Estimated by a model fitted to DFT

cubic In₂O₃, Ca-Ga pair (CaIn–GaIn)
functional: ML-estimated HSE06
remark: shallow levels aren't counted
acceptor level (0/1-) above E_v: 0.9 eV